# Output of a DFT surrogate

ML-PBEsol predicts that Mg8Ir (space group P-3m1) has a shear modulus of 25 GPa.
ML-r²SCAN predicts that BeO4Se (space group Pbcn, no. 60) has an isotope-pure κ_ph at T = 300 K, averaged over directions (BTE, r2SCAN) of 8 W/m-K.
an ML model of a dielectric-dependent hybrid+SOC predicts that BaTiO3/La0.5Bi0.5InO3 on AgNbO3(001) (remark: this method failed a lab check) has a conduction band discontinuity ΔE_c (positive if higher in La0.5Bi0.5InO3) of 1.4 eV.
ML-r²SCAN gives the (01-12) facet of N4NaTa3 (space group P-3m1, no. 164) an E_vac − E_F of 3.3 eV.
ML-r²SCAN gives the (001) facet of IrSc2 (space group Pnma, no. 62) an E_vac − E_F of 3.0 eV.
ML-r²SCAN gives Sc3SIr2Ge3 (space group Amm2) a plasma frequency ω_p of 3.4 eV.
ML-r²SCAN gives Ir6Pt6Sc10TiZr (space group Pmmn, no. 59) an electrical resistivity at 300 K of 14 micro-ohm cm.
ML-r²SCAN+rVV10 with HSE06 band edges predicts that a hexagonal VP(10-10) contact on hexagonal Al5C3N(0001) (remark: this method failed a lab check) has an electron injection barrier of 1.4 eV.
ML-r²SCAN predicts that BiSe6TlZr2 (space group R-3, no. 148) has a high-frequency dielectric constant ε_∞ of 9.
ML-r²SCAN+U predicts that gaspéite (CNiO3) has a m_e* of 6 m_e.
ML-r²SCAN predicts that Am3O16SrV4 (space group P-4m2, no. 115) has a plasma frequency ω_p of 0.4 eV.
ML-r²SCAN+rVV10 gives rhombohedral InSe(0001) deposited on cubic La(100), fit 2 (remark: this method failed a lab check) an ideal work of separation of 2.2 J/m².
ML-r²SCAN+rVV10 with HSE06 band edges predicts that Br substituting for S (Br(S)) in S3Sr (space group Aea2, no. 41) (remark: further charges may be stable) has a (0/1-) thermodynamic transition level above the valence band edge of 0.3 eV.
ML-r²SCAN+rVV10 predicts that a Fe(110) coating on Ta2Si(101) (CuAl2 type) (remark: this method failed a lab check) has an ideal work of separation of 4.5 J/m².
ML-PBEsol predicts that CTiZr (space group Cmmm, no. 65) has a shear modulus of 80 GPa.
ML-r²SCAN+rVV10 gives a neutral O vacancy in YBiO3 (space group R3m) (O-rich) an E_form of 4.4 eV.
ML-r²SCAN predicts that glassy Si-Ca-O-N (cation ratio Si:Ca = 86:14, N/(N+O) = 0.66) (remark: a learned potential made the glass) has a dielectric constant κ (static) of 9.
ML-r²SCAN predicts that CdZr5Bi3 (space group P63/mcm) has an estimated bandgap of 0.0 eV.
ML-r²SCAN+rVV10 predicts that glassy Nb–Te–Se (10 at.% Nb, 13 at.% Te and 77 at.% Se) (remark: a learned potential made the glass) has a material density of 4.6 g/cm3.
ML-r²SCAN+rVV10 gives GaO24Tl7 (space group P4/mbm, no. 127) a bulk elastic modulus of 88 GPa.
ML-r²SCAN+rVV10 gives bilayer HfSe3 (remark: this method failed a lab check) a W_sep of 0.34 J/m².
ML-r²SCAN+rVV10 predicts that a CuAu(101) coating on O-terminated PtCoO2(01−11) (delafossite type) (remark: this method failed a lab check) has an ideal work of separation of 1.9 J/m².
ML-r²SCAN+rVV10 predicts that Mg2SSn (space group R-3m, no. 166) has an E_f of -0.9 eV per atom.
ML-HSE06+SOC gives Al0.5Ga0.5P/AlP on a (110) AlP substrate (remark: this method failed a lab check) a conduction band discontinuity ΔE_c (positive if higher in AlP) of -0.3 eV.